ML-HSE06 + SOC predicts that Hg0.5Zn0.5Te/Cd0.5625Mg0.4375Te on InAs(001) (remark: this method failed a lab check) has an electron barrier from the first layer into the second of 0.7 eV. ML-r2SCAN predicts that the (110) surface of Ba2Sc2Se5 (P-1) (from the bulk band edges) has an ionization potential of 4.7 eV. ML-r2SCAN+U+rVV10 gives VIn<sub>2</sub>Cl<sub>5</sub> (P4/mmm, #123) a hole mass of 1.4 m_e. ML-DD-RSH-CAM gives a Sn-on-Ir antisite (SnIr) in Ir<sub>2</sub>SnS<sub>5</sub> (P2/m, #10) (remark: further charges may be stable) a transition level above valence band (+1/0) of 0.7 eV. ML-r2SCAN predicts that the (100) surface of Rh<sub>2</sub>GaHf (I4/mmm, #139) has a work function of 4.3 eV. ML-r2SCAN predicts that CdMo<sub>2</sub>Ca<sub>2</sub> (P4/mnc, #128) has an energy of formation of 0.1 eV per atom. ML-HSE06 gives the (10-14) surface of ScTl(BO3)2 (R-3) (from the bulk band edges) an ionization potential of 8.1 eV. ML-r2SCAN+rVV10 with HSE06 band edges predicts that Ta(110) on YVO4(110) (zircon structure) has an electron barrier of 0.4 eV. ML-r2SCAN+rVV10 predicts that ordered LaMg<sub>0.5</sub>Cd<sub>0.5</sub>SiAs<sub>3</sub> (P-1, #2) has a mean lattice thermal conductivity with one isotope of each element at 300 K by the Boltzmann equation in r2SCAN of 1.4 W/(m K). ML-r2SCAN gives β-Ga<sub>2</sub>O<sub>3</sub>(-201) contacted by NiAl an interface energy of -1.7 J/m². ML-r2SCAN+U predicts that a neutral Ca vacancy in Ca3Mo2Si3O12 (Ia-3d) (Ca-rich) has a defect formation energy of 6.7 eV. ML-r2SCAN gives the (001) surface of Mo<sub>3</sub>Si<sub>4</sub> (I4/mmm, #139) a work function of 4.4 eV. ML-r2SCAN with HSE06's shift gives amorphous Ge75Zr25 oxide (remark: a learned potential made the glass; this method failed a lab check) a predicted Tauc gap of 5.0 eV. ML-r2SCAN+rVV10 predicts that a-Si<sub>0.46</sub>Hf<sub>0.28</sub>Al<sub>0.26</sub>O<sub>1.87</sub> (remark: a learned potential made the glass) has a density of 4.4 g/cm³. ML-r2SCAN+rVV10 gives the Ba_I–I_Ba double antisite in Ba<sub>2</sub>OI<sub>2</sub> (Ibam, #72) (charge: 0) an energy to exchange two nearby atoms of 5.6 eV. ML-r2SCAN with HSE06's shift gives a-As<sub>59</sub>Sb<sub>29</sub>Se<sub>12</sub> (remark: a learned potential made the glass; this method failed a lab check) a predicted Tauc gap of 0.5 eV.